Estimated by a model fitted to DFT

Ti₂AlN(0001)/AgCuS(001) interface by ML-r2SCAN+rVV10 (remark: this method failed a lab check: work of separation) → W_sep 3.7 J m-2
Hf(0001) on NaCl(110) (rock salt structure) by ML-r2SCAN+rVV10 (remark: this method failed a lab check: a work of adhesion's change between two substrates) → W_sep 0.8 J m-2
P4/nmm PbBrF(001) on I41/amd BaCu2O2(001) by ML-r2SCAN+rVV10 → W_sep 0.5 J m-2
PtCoO₂(011̄2)/Ni₃Se₂(112̄0) interface by ML-r2SCAN+rVV10 → W_sep 2.5 J m-2
F-43m CdTe(110) on P63/mmc LiO(10-12) by ML-r2SCAN+rVV10 → W_sep 0.8 J m-2
CsCl(100)/CuGaO₂(011̄2) interface by ML-r2SCAN+rVV10 → W_sep 0.6 J m-2
R-3m Bi3Se4(0001) on P21/c MoO2(010) by ML-r2SCAN+rVV10 → W_sep 0.3 J m-2
P-421m AgYTe2(101) on R-3m KTbS2(0001) by ML-r2SCAN+rVV10 → W_sep 0.4 J m-2